These notes report only estimates from a machine-learned model of what the named methods would give, not calculations or measurements. Some random noise has been added.

Going by ML-predicted HSE06, the association energy (energy released on pairing, with all species neutral) for a pair of adjacent defects in zinc-blende InP comprising Fe on the In sublattice and an interstitial Zr atom should be 1.6 eV.
According to ML-predicted HSE06, the neutral-state binding energy for a defect pair in bulk 2H-WSe2 with N occupying one Se site next to a single Cr interstitial equals about 1.9 eV.
Our ML-predicted HSE06 estimate of the neutral-state binding energy for B at a site normally held by Si and Ru at an interstitial site in adjacent positions in the Si2N2O (Cmc21) lattice is 5.5 eV.
We consider one Nb atom in an interstitial position and Co substituting for B on neighbouring sites in cubic BN, for which the ML-predicted HSE06 binding energy (cost of moving the two defects far apart, all species neutral) is 4.5 eV.
For a system consisting of BAs containing the As monovacancy and the Li interstitial as nearest neighbours, the ML-predicted HSE06 pair binding energy (energy of the isolated neutral defects minus that of the neutral pair) is 1.8 eV.
For the nearest-neighbour pair of interstitial H and Ni at an interstitial site in Cu2O, the binding energy (neutral pair relative to its separate neutral parts, positive if bound) expected from ML-predicted HSE06 is 1.9 eV.
According to ML-predicted HSE06, the binding energy (cost of moving the two defects far apart, all species neutral) for the Li_i defect directly beside the F_i defect in InGaAs2 (P-4m2) equals 0.9 eV.
In ML-predicted HSE06, the defect-pair binding energy (all species neutral, positive for attraction) associated with one Pt atom in an interstitial position in the first coordination shell of Ca occupying one Zr site in HfZrO4 (Pc) is about 5.9 eV.
We report the ML-predicted HSE06 pairwise binding energy for BeO with the As_Be substitutional defect sitting right next to the Au_i defect (remark: all defects neutral) as 3.4 eV.
Density functional theory with ML-predicted HSE06 puts the pair dissociation energy (energy needed to split the neutral pair into isolated neutral defects) for a complex of Nb at a site normally held by Mg and an interstitial Pt atom at nearest-neighbour separation in MgO at 2.5 eV.
Here the defect binding energy (pair and separate parts all uncharged, positive means bound) for the nearest-neighbour configuration of one Cu atom adsorbed on the sheet and the Cu adatom in monolayer MoTe2 is given by ML-predicted HSE06 as 1.1 eV.
The value we adopt for the ML-predicted HSE06 neutral-state binding energy of the Hf-on-Ga substitution next to Cl at a site normally held by P in zinc-blende GaP is 0.3 eV.
For the W monovacancy in bulk 2H-WS2 after capturing the Zr_i defect, ML-predicted HSE06 gives the binding energy (drop in energy from two distant neutral defects to one neutral pair) as 5.7 eV.
Checked the ML-predicted HSE06 neutral-pair binding energy for a complex of the Cu interstitial and the N_i defect at nearest-neighbour separation in 4H-SiC and got about 2.2 eV.
ML-predicted HSE06 predicts the binding energy (cost of moving the two defects far apart, all species neutral) for interstitial Au and Mg substituting for Cd on neighbouring sites in zinc-blende CdTe to be about 0.6 eV.
